Estimates for ideal, clean interfaces

Task: estimate the ML-predicted r2SCAN+rVV10 result for FeSn(20-21) on Nb2C(100).
Answer: separation work 2.58 J m⁻²

Task: estimate the ML-predicted r2SCAN+rVV10 result for Ni2Si(001) on Si2N2O(010) (remark: this method failed a lab check: work of separation).
Answer: separation work 2.4 J m⁻²

Task: estimate the ML-predicted r2SCAN+rVV10 result for PdCu3(100) on AuZn(111).
Answer: separation work 2.9 J m⁻²

Task: estimate the ML-predicted r2SCAN+rVV10 result for MoP(10-10) on LaS(100).
Answer: separation work 2.24 J m⁻²

Task: estimate the ML-predicted r2SCAN+rVV10 result for Ni(100) on ZnTe(110) (remark: this method failed a lab check: work of separation).
Answer: separation work 1.76 J m⁻²

Q: What does ML-predicted r2SCAN+rVV10 give for Nb3Au(100) on WC(10-10)?
A: The separation work is 4.4 J m⁻².

Q: What does ML-predicted r2SCAN+rVV10 give for ZrC(100) on TiS3(10-1) (remark: this method failed a lab check: work of separation)?
A: The separation work is 1.17 J m⁻².

Task: estimate the ML-predicted r2SCAN+rVV10 result for Ba2NF(10-14) on Cu2GeSe3(010).
Answer: separation work 1.19 J m⁻²